Task: estimate the ML-HSE06 with spin–orbit coupling result for GaAs/Zn$_{0.3125}$Mg$_{0.6875}$Se on GaP(001) (remark: this method failed a lab check).
Answer: valence band offset (GaAs relative to Zn$_{0.3125}$Mg$_{0.6875}$Se) 1.50 eV

Task: estimate the ML-HSE06 with spin–orbit coupling result for In$_{0.3125}$Al$_{0.3125}$Ga$_{0.375}$As$_{0.625}$Sb$_{0.375}$/In$_{0.0625}$Ga$_{0.9375}$As$_{0.125}$Sb$_{0.875}$ on GaSb(001) (remark: this method failed a lab check).
Answer: valence band offset (In$_{0.3125}$Al$_{0.3125}$Ga$_{0.375}$As$_{0.625}$Sb$_{0.375}$ relative to In$_{0.0625}$Ga$_{0.9375}$As$_{0.125}$Sb$_{0.875}$) -0.31 eV